All results below come from a machine-learned surrogate that estimates what the named method would give; none is a calculation or measurement. Some random noise has been added.

For Cr(In)–Ge(In) in CuAu-I ordered In₀.₅Ga₀.₅As (chemically ordered alloy), the Eb (neutral defects, positive if bound) expected from ML-predicted HSE06 hybrid DFT is -0.1 eV.
The predicted binding energy (positive if they attract) (between neutral defects) for a Fe_i-Al_Ge pair in rutile germanium dioxide (P4_2/mnm), using ML-predicted HSE06 hybrid DFT, is 4.2 eV.
The table lists the ML-predicted HSE06 hybrid DFT binding energy (positive if they attract) (between neutral defects) for a complex of an interstitial Cr atom and Br replacing N in gallium mononitride (GaN) as -0.22 eV.
[ML-predicted HSE06 hybrid DFT] The complex binding energy (energy cost of separating the pair) for neutral defects for Cl substituting for O paired with N substituting for O in tetragonal GeO2 is 2.6 eV.
The binding energy (positive if they attract) (between neutral defects) that ML-predicted HSE06 hybrid DFT assigns to the As_O–Ptᵢ center in alpha-quartz silicon dioxide is 4.62 eV.
For reference, the ML-predicted HSE06 hybrid DFT pair binding energy (neutral pair from neutral constituents, positive = bound) for an indium atom occupying a hafnium lattice site neighboring a molybdenum atom occupying a hafnium lattice site in m-hafnia is 1.52 eV.
Density functional theory with ML-predicted HSE06 hybrid DFT puts the pair binding energy for neutral pair from neutral constituents (> 0 is attractive) for Ge on Al's site next to Se on O's site in theta-Al2O3 (C2/m) at about -1.0 eV.
The ML-predicted HSE06 hybrid DFT number for the association energy for neutral pair from neutral constituents (> 0 is attractive) of interstitial Mn next to interstitial Ta in Si2N2O (Cmc21) is about 3.12 eV.
If you need the binding energy (positive if they attract) (between neutral defects) for interstitial Li next to interstitial Mo in 2H-WS2 (P63/mmc), ML-predicted HSE06 hybrid DFT gives about 0.79 eV.
With ML-predicted HSE06 hybrid DFT, the pairing energy (energy cost of separating the pair) for neutral defects for the Al_i-H_i complex in hexagonal lanthanum oxide is 1.98 eV.
If ML-predicted HSE06 hybrid DFT is used for a cadmium–sodium defect pair (Cd(Ge)–Na(Ge)) in α-quartz GeO2, the resulting binding energy (positive if they attract) (between neutral defects) is 2.86 eV.
The ML-predicted HSE06 hybrid DFT data give the binding energy of the complex for neutral pair from neutral constituents (positive if bound) for F on O's site next to interstitial Zr in alpha-SnO (P4/nmm) as 0.40 eV.
The table lists the ML-predicted HSE06 hybrid DFT complex binding energy (neutral defects, > 0 is attractive) for a Bi-for-O substitution adjacent to a missing O atom in anatase titanium dioxide (#141) as 2.29 eV.
Estimated pair binding energy (positive if bound) for neutral pair from neutral constituents for As on B's site next to Be on B's site in h-BN (P63/mmc) (ML-predicted HSE06 hybrid DFT): 4.4 eV.
What does ML-predicted HSE06 hybrid DFT give for the association energy (> 0 is attractive) for neutral pair from neutral constituents of Al on N's site next to interstitial Sc in Si2N2O (Cmc21)? about 3.7 eV.
For the association energy for neutral pair from neutral constituents (energy released on pairing) for a defect pair of an oxygen-on-nitrogen substitution and an antimony-on-nitrogen substitution in β-N4Si3 (P6_3/m), the ML-predicted HSE06 hybrid DFT value is 0.0 eV.
